Surrogate-model predictions

ML-predicted HSE06 run on 4H-SiC, interstitial K beside Ti on the Si site (remark: shallow levels aren't counted) finished: location of ε(+1/0) above the valence band edge = 2.45 eV
ML-estimated HSE06 run on hexagonal La2O3 (space group P-3m1), Ni_i defect as a nearest neighbour of one N atom in place of a host O atom finished: charge-conserving binding energy for N_O(+4) + Ni_i(+2) → N_O–Ni_i(+6) = -0.8 eV
ML-predicted HSE06 run on diamond-cubic Ge (space group Fd-3m), nearest-neighbour pair of the Li interstitial and P at a site normally held by Ge finished: binding energy for E_F pinned at mid-gap = -0.38 eV
ML-predicted HSE06 run on α-Al2O3, Sc occupying one Al site immediately neighbouring P substituting for O (remark: shallow levels aren't counted) finished: -1/-3 ionization level above the VBM = 8.07 eV
estimated HSE06 run on wurtzite AlN, nearest-neighbor pair of a Cl interstitial and Ca on the Al site finished: binding energy of the pair in charge state -1 = 0.59 eV
estimated HSE06 run on monoclinic ZrO2 (space group P21/c), magnesium on the zirconium site paired with manganese on the zirconium site finished: energy lowering upon pairing, Mg_Zr(-2) + Mn_Zr(-1) → Mg_Zr–Mn_Zr(-3) = -0.14 eV
ML-estimated HSE06 run on rock-salt MgO, Se_O-Cu_i pair (remark: shallow levels aren't counted) finished: energy of the +3/+2 transition above the valence band top = 0.51 eV
ML-HSE06 run on Si2N2O (space group Cmc21), mobile interstitial Hf in the +4 charge state, orthorhombic finished: long-range migration barrier = 1.52 eV
ML-HSE06 run on CaF2, interstitially diffusing Cr in charge state +3, fluorite-type finished: migration energy = 2.36 eV
estimated HSE06 run on zinc-blende GaP, C_i interstitial beside a S_P substitution (remark: shallow levels aren't counted) finished: transition level for 0/-1 relative to the VBM = 1.16 eV
estimated HSE06 hybrid DFT run on o-HfO2 (space group Pca21), pair made of a C substitutional on Hf and a vanadium interstitial defect (remark: shallow levels aren't counted) finished: (4+/5+) CTL above the VBM = 0.32 eV
ML-estimated r2SCAN run on TiC (space group Fm-3m), C-site Br with an adjacent C vacancy, rock-salt finished: rate-limiting migration barrier = 4.23 eV